Rough figures, taken from calculations and perturbed at random

With approximate HSE06, we obtain for the Zr_Hf-V_O complex in ferroelectric orthorhombic HfO2 a transition level for -1/-2 relative to the VBM of 5.9 eV.
With approximate HSE06, we obtain for calcium replacing a zirconium atom next to substitutional strontium on the zirconium sublattice in monoclinic ZrO2 (remark: the host may rearrange around Ca_Zr–Sr_Zr(+1); a lower state of Ca_Zr–Sr_Zr(+1) may be missing; the host may rearrange around Ca_Zr–Sr_Zr(0)) a transition level above valence band (+1/0) of 0.69 eV.
With approximate HSE06, we obtain for a nearest-neighbor pair of a F atom at an interstitial site and Pt in place of one Si atom in diamond cubic Si in Fd-3m (remark: at or just beyond a band edge in HSE06) a -1/-2 ionization level above the VBM of 0.66 eV.